Estimated by a model fitted to DFT

zinc-blende GaAs, extra N atom between lattice sites and one Fe atom in an interstitial position on neighbouring sites | estimated HSE06 | binding energy (positive if they attract) (Fe_i(0) + N_i(-1) → Fe_i–N_i(-1)) 0.63 eV
beta-Ga2O3, complex of an indium atom occupying a gallium site and a nitrogen atom at an interstitial site | surrogate HSE06 | E_B (neutral) -0.07 eV